Surrogate-model predictions

ML-predicted HSE06 gives a single Nb atom replacing Mo in the first coordination shell of one F atom in place of a host S atom in 2H-MoS2 (P63/mmc) a binding energy (positive if they attract) (Fermi level at the conduction band's bottom) of 0.19 eV.
estimated HSE06 gives In on the Al site paired with Y on the Al site in wurtzite AlN an energy released by the reaction In_Al(0) + Y_Al(0) → In_Al–Y_Al(0) of -0.09 eV.
surrogate HSE06 gives Li on Be's site next to Se on O's site in wurtzite BeO a binding energy (positive if they attract) (Li_Be(-1) + Se_O(0) → Li_Be–Se_O(-1)) of 0.08 eV.
ML-estimated HSE06 predicts that a complex of Ca substituting for Si and O in place of one N atom in β-Si3N4 has a pair binding energy at total charge -1 of 2.88 eV.
ML-estimated HSE06 predicts that the Be-on-Al substitution directly beside the Nb-on-Al substitution in alpha-Al2O3 has a fixed-charge binding energy for Be_Al(-1) + Nb_Al(-1) → Be_Al–Nb_Al(-2) of -0.17 eV.
surrogate HSE06 predicts that Ga on the La site paired with a F_i interstitial in hexagonal La2O3 has an energy lowering upon pairing, Ga_La(-2) + F_i(-1) → Ga_La–F_i(-3) of 0.2 eV.
ML-estimated HSE06 predicts that a nearest-neighbor pair of yttrium on the gallium site and strontium replacing a gallium atom in beta-Ga2O3 has a fixed-charge binding energy (q = -1) of 0.03 eV.
surrogate HSE06 gives B in place of one Si atom beside Au substituting for C in 4H-SiC a charge-conserving binding energy for Au_C(+1) + B_Si(0) → Au_C–B_Si(+1) of 2.44 eV.
ML-predicted HSE06 predicts that the Fe_i-Na_i complex in silicon has an energy lowering upon pairing, Fe_i(+1) + Na_i(+1) → Fe_i–Na_i(+2) of -0.25 eV.
estimated HSE06 gives the 1NN complex of the La-on-Ga substitution with a single O interstitial in zinc-blende GaP a binding energy (positive if they attract) (La_Ga(0) + O_i(0) → La_Ga–O_i(0)) of 0.28 eV.
ML-estimated HSE06 gives Sn occupying one B site paired with Si substituting for B at nearest-neighbour distance in h-BN a binding energy for all-neutral constituents of 1.63 eV.
ML-HSE06 predicts that In on Hf's site next to Y on Hf's site in HfZrO4 (Pc) (an ordered alloy) has a binding energy (attraction positive) for In_Hf(-1) + Y_Hf(-1) → In_Hf–Y_Hf(-2) of -0.15 eV.